Values estimated by a neural network for known or invented materials (not simulated directly)

We ran ML-r2SCAN+rVV10 on amorphous Se66Lu34 oxynitride with 36% N (remark: a learned potential made the glass) and found that its material density is 5.89 g cm⁻³.
When GeTi [F-43m, no. 216] is calculated with ML-r2SCANh, the electronic dielectric constant is 19.3.
We ran ML-r2SCAN+rVV10 on a-Al15Se85 (remark: a learned potential made the glass) and found that its material density is 4.06 g cm⁻³.
We ran ML-DFT-r2SCAN on KNiBiF6 [Cmcm, no. 63] and found that its K0 is 57 GPa.